monoclinic Sc₆Bi₃As₂Sn [C2/m, No. 12] by ML-DFT-r2SCAN -> estimated SOC-corrected band gap 0.00 eV
hexagonal Au-In compound Au₂In₃ [P6₃/mmc, No. 194] by ML-DFT-r2SCAN -> estimated SOC-corrected band gap 0.00 eV
ZrTaS4 [P2/m] by ML-r²SCAN+rVV10 -> estimated SOC-corrected band gap 0.00 eV
orthorhombic ZnAlF₅ (zinc aluminum fluoride) [Immm, No. 71] by ML-DFT-HSE06 -> estimated SOC-corrected band gap 7.84 eV
orthorhombic GeTi₂O₅ [Cmcm, No. 63] by ML-GW (G₀W₀@r²SCAN) -> estimated SOC-corrected band gap 2.96 eV
hexagonal Rb(AgNO₃)₃(NO₃) [P6₃, No. 173] by ML-DFT-HSE06 -> estimated SOC-corrected band gap 3.82 eV
monoclinic MnCr₂TeO₈ [P2/m, No. 10] by ML-r²SCAN+U -> estimated SOC-corrected band gap 0.26 eV
monoclinic ZnGe₂O₅ [C2/c, No. 15] by ML-DFT-HSE06 -> estimated SOC-corrected band gap 3.84 eV